These calculated values have been blurred a little, so none is exact.

Going by approximate HSE06, the E$_{bind}$ for $\mathrm{Na_{Mg}}$ (q = -1) + $\mathrm{H_{i}}$ (q = +1) ⇌ ($\mathrm{Na_{Mg}}$-$\mathrm{H_{i}}$) (q = 0) (energy released on pairing) for sodium incorporated on the magnesium sublattice neighboring a hydrogen interstitial in cubic MgO (Fm-3m) should be about 1.17 eV.
Note that the approximate r²SCAN+rVV10 with HSE06 band edges conduction band offset E$_c$(film) − E$_c$(substrate) for a perovskite GdScO$_3$(110)/hexagonal ZnO(10-10) junction (remark: 4f levels left out) is 2.3 eV.
When a rhombohedral NdAlO$_3$(11-20)/orthorhombic Y$_3$TaO$_7$(100) junction (remark: 4f levels left out) is treated with approximate r²SCAN+rVV10 with HSE06 band edges, the conduction band offset E$_c$(film) − E$_c$(substrate) is 0.8 eV.
Based on approximate HSE06, the E$_{bind}$ for neutral defects (energy released on pairing) for substitutional gallium neighboring a carbon interstitial in diamond cubic Si (Fd-3m) is estimated at 0.66 eV.
The approximate HSE06 + spin-orbit coupling data give the conduction band offset E$_c$(second layer) − E$_c$(first layer) for an In$_{0.4375}$Al$_{0.4375}$Ga$_{0.125}$As$_{0.9375}$Sb$_{0.0625}$/In$_{0.3125}$Al$_{0.1875}$Ga$_{0.5}$As$_{0.5}$Sb$_{0.5}$ heterostructure (substrate: InP(001)) as about 0.08 eV.
For interfacial Bi occupying As or P lattice sites in the In$_{0.5}$Ga$_{0.5}$As/InP(001) heterostructure (impurity sheet density 1.43×10¹⁴ cm⁻²), the approximate r2SCAN interface segregation energy with respect to a bulk-like site in In$_{0.5}$Ga$_{0.5}$As is about 0.06 eV.
Within approximate HSE06 + spin-orbit coupling, the conduction band offset E$_c$(second layer) − E$_c$(first layer) for an AlAs$_{1-x}$P$_x$ (x = 0.625)/In$_{0.1875}$Al$_{0.8125}$As$_{0.5625}$P$_{0.4375}$ heterostructure (substrate: AlP$_{0.8125}$Sb$_{0.1875}$(110)) comes to about 0.23 eV.
The predicted metastable (8+/7+) thermodynamic transition level below the conduction band edge for sulfur incorporated on the oxygen sublattice neighboring tungsten incorporated on the hafnium sublattice in monoclinic HfO$_2$ (remark: S_O–W_Hf(+8) may not be converged; the host may rearrange around S_O–W_Hf(+8); a level of S_O–W_Hf may be missing), using approximate HSE06, is 4.23 eV.
Checked the approximate PBE0 E$_{bind}$ for $\mathrm{Sr_{Hf}}$ (q = -2) + $\mathrm{V_{O}}$ (q = 0) ⇌ ($\mathrm{Sr_{Hf}}$-$\mathrm{V_{O}}$) (q = -2) (energy released on pairing) for strontium incorporated on the hafnium sublattice neighboring a vacancy on the oxygen sublattice in monoclinic ordered Hf$_{0.5}$Zr$_{0.5}$O$_2$ (Pc, alloy with ordered site occupancy) and got 0.4 eV.
For the conduction band offset E$_c$(film) − E$_c$(substrate) for an aragonite-type LaBO$_3$(100)/rhombohedral ZnPtF$_6$(01-12) junction, the approximate r²SCAN+rVV10 with HSE06 band edges value is 3.3 eV.
The approximate r2SCAN data give the ΔE$_{seg}$ (deepest site) for Ti in W at 800 K as 0.0 eV.
The approximate r²SCAN+rVV10 with HSE06 band edges n-type Schottky barrier for Nb(110) on LiYF4(112) (scheelite structure) is 3.2 eV.
The approximate HSE06 result for the interface segregation energy with respect to a bulk-like site in Al$_{0.25}$Ga$_{0.75}$As of substitutional Se on the As site at the Al$_{0.25}$Ga$_{0.75}$As/GaAs(001) interface (impurity sheet density 1.56×10¹⁴ cm⁻²) is about 0.00 eV.
Within the approximate r2SCAN approximation, the migration energy in the (0 0 1) plane for interstitial gold diffusion in bulk 2H-WS$_2$ (q = +1) (remark: r2SCAN's barrier changed by -0.10 eV from the smaller supercell to the larger, so it may not be converged in the cell's size) takes the value 0.1 eV.
Turning to carbon incorporated on the boron sublattice neighboring carbon incorporated on the nitrogen sublattice in h-BN (P6$_3$/mmc), the approximate HSE06 E$_{bind}$ for neutral defects (energy released on pairing) amounts to about 3.82 eV.
Approximate r2SCAN puts the energy of segregation from the germanium interior to the interface for Tl substituting for Ge or Si at the interface of Ge grown on Si$_{0.25}$Ge$_{0.75}$(001) (impurity sheet density 0.79×10¹⁴ cm⁻²) (remark: the alloy is an ordered stand-in) at about 0.05 eV.
